# ML estimates for known or invented materials (not first-principles results)

Formula	Space group	Theory	Total DOS at the Fermi energy [per eV per atom]
SrMn3Si2	C2/m	ML-r2SCAN	0.442
Rh3PdGa2	Pmc21	ML-r2SCAN	0.65